ML-r2SCAN predicts that ZrTi$_6$Si$_2$AgC (#36) has a Debye sound velocity v$_D$ of 4.07 km s⁻¹.

ML-r2SCAN gives K5Ba5Ga5Te6O9 (C222) (at 300 K) a frequency below which phonons contribute 50% of κ$_L$ of 32.4 cm^-1.

ML-HSE06 gives the strontium indium tantalum oxide Sr$_2$InTaO$_6$ (#1) an estimated electronic band gap E$_g$ with SOC included of 5.54 eV.

ML-r2SCAN+rVV10 predicts that V(110) on TaN-ended Ta2N(10−11) (ε-Fe2N structure) (remark: this method failed a lab check) has a W$_{ad}$ (capped at 2γ_metal) of 4.28 J/m2.

ML-r2SCAN+U gives Mn$_3$TcO$_4$F$_2$ (#62) (at 300 K) a volumetric heat capacity at constant volume of 2.95 MJ/(m³ K).

ML-r2SCAN predicts that the vanadium rhodium silicide V$_5$Rh$_6$Si (#71) has a dip position in the reflection spectrum of 510 nm.

ML-r2SCAN+rVV10 predicts that the potassium cesium scandium chloride K$_2$CsScCl$_6$ (#225) has a net spin moment of 0.000 μB/atom.

ML-r2SCAN shifted to the HSE06 gap gives SiGeTe$_2$O$_2$ (#1) an estimated absorption threshold measured from the band-gap energy of 0.635 eV.

ML-r2SCAN+U gives SrLaFeMoO6 (I4mm) a maximum on-site magnetic moment of 3.84 Bohr magnetons.

ML-r2SCAN+rVV10 gives Ti$_2$GaN(0001) (P6$_3$/mmc)/Ag$_2$ZnSnS$_4$(001) (I-4) a dipole potential step across the interface of -0.29 eV.

ML-r2SCAN gives the Ho-Ir-Pb compound HoIrPb (#186) a Debye sound velocity v$_D$ of 1.86 km s⁻¹.

ML-r2SCAN gives the zirconium copper phosphide Zr$_9$Cu$_2$P$_4$ (#127) a largest sphere-integrated spin magnetic moment of 0.17 Bohr magnetons.